Estimated by a model fitted to DFT

With surrogate r2SCAN meta-GGA, we obtain for interstitial hydrogen diffusion in rhombohedral lanthanum aluminum oxide (1- charge state) a migration barrier of 1.04 eV.

Calculations on P migration by the vacancy mechanism in Y2O3 (space group Ia-3) (bixbyite, on O's site, paired with a vacancy of O, charge +3) with ML-predicted HSE06 hybrid DFT yield a migration barrier of 1.94 eV.

Calculations on interstitial tantalum diffusion in θ-aluminium oxide (5+ charge state) with surrogate r2SCAN meta-GGA yield a migration barrier of 2.45 eV.

Calculations on interstitial antimony diffusion in rutile germanium oxide (3+ charge state) with estimated HSE06 hybrid DFT yield a migration barrier of 1.74 eV.